Estimated by a model fitted to DFT

Calculations on an orthorhombic Mo₂C(010)/tetragonal HfO₂(100) junction with estimated r²SCAN+rVV10 (remark: this method failed a lab check: work of separation) yield a separation work of 2.27 J/m^2.
Calculations on a tetragonal Sn(110)/trigonal CaMg₂Sb₂(0001) junction with estimated r²SCAN+rVV10 (remark: this method failed a lab check: work of separation) yield a separation work of 0.7 J/m^2.
With estimated r²SCAN+rVV10, we obtain for a tetragonal Pd₄Se(100)/rhombohedral CaCN₂(011̄2) junction (remark: this method failed a lab check: work of separation) a separation work of 1.13 J/m^2.
With estimated r²SCAN+rVV10, we obtain for an orthorhombic FeAl₃Si₂(001)/α-Pa(110) junction a separation work of 3.24 J/m^2.
Calculations on Pca21 CoAsS(010) on R-3m NaInS2(10-14) with estimated r²SCAN+rVV10 yield a separation work of 0.78 J/m^2.
Calculations on a tetragonal Nb₄N₅(100)/hexagonal Re(101̄1) junction with estimated r²SCAN+rVV10 yield a separation work of 3.5 J/m^2.
With estimated r²SCAN+rVV10, we obtain for a C15 HfMo₂(110)/foordite SnNb₂O₆(100) junction (remark: this method failed a lab check: work of separation) a separation work of 1.97 J/m^2.
Calculations on Cmcm CrB(010) on Fm-3m PbSe(100) with estimated r²SCAN+rVV10 (remark: this method failed a lab check: work of separation) yield a separation work of 2.24 J/m^2.
Calculations on a tetragonal NbP(001)/hexagonal AuSn(0001) junction with estimated r²SCAN+rVV10 yield a separation work of 3.21 J/m^2.
Calculations on a triclinic HfZrO₄(001) [baddeleyite (001)]/tetragonal Ba₂OTe(001) junction with estimated r²SCAN+rVV10 yield a separation work of 0.88 J/m^2.
Calculations on P4/nmm LaCuOS(101) on P-3m1 BaMg2P2(0001) with estimated r²SCAN+rVV10 yield a separation work of 1.02 J/m^2.
With estimated r²SCAN+rVV10, we obtain for a cubic Bi₂Sn₂O₇(110)/cubic CsBr(110) junction a separation work of 0.36 J/m^2.
Calculations on a trigonal Ti₂O(101̄0)/CrB-type TaB(001) junction with estimated r²SCAN+rVV10 yield a separation work of 5.09 J/m^2.
Calculations on P63/mmc InSe(0001) on Pnma SrZnO2(001) with estimated r²SCAN+rVV10 yield a separation work of 0.45 J/m^2.
With estimated r²SCAN+rVV10, we obtain for a hexagonal CdSe(101̄0)/palmierite-type Ba₃V₂O₈(011̄5) junction a separation work of 0.55 J/m^2.
With estimated r²SCAN+rVV10, we obtain for a rhombohedral SrCN₂(011̄2)/tetragonal SrTiN₂(001) junction a separation work of 0.61 J/m^2.
With estimated r²SCAN+rVV10, we obtain for a C15 YNi₂(110)/delafossite PtCoO₂(0001) junction a separation work of 5.74 J/m^2.
Calculations on R-3m RbNdO2(0001) on C2/m In2Si2O7(010) with estimated r²SCAN+rVV10 yield a separation work of 0.95 J/m^2.
With estimated r²SCAN+rVV10, we obtain for C2/m TaSb2(20-1) on Fm-3m CsF(100) (remark: this method failed a lab check: work of separation) a separation work of 0.29 J/m^2.
Calculations on an ilmenite-type CaSnO₃(011̄2)/2H-AgAlO₂(101̄0) junction with estimated r²SCAN+rVV10 yield a separation work of 0.75 J/m^2.
With estimated r²SCAN+rVV10, we obtain for Pm-3m SrTl(100) on Fd-3m Si(111) (remark: this method failed a lab check: work of separation) a separation work of 2.43 J/m^2.
Calculations on a cubic MgSe₂(110)/cubic ScAuSn(110) junction with estimated r²SCAN+rVV10 yield a separation work of 1.92 J/m^2.
Calculations on Au(001) on top of KBr(001) with estimated r²SCAN+rVV10 (remark: this method failed a lab check: a work of adhesion's change between two substrates) yield an ideal work of separation (W_sep) of 0.48 J/m^2.
Calculations on P-3m1 PtSe2(0001) on P6/mmm LaCu2(0001) with estimated r²SCAN+rVV10 yield a separation work of 1.66 J/m^2.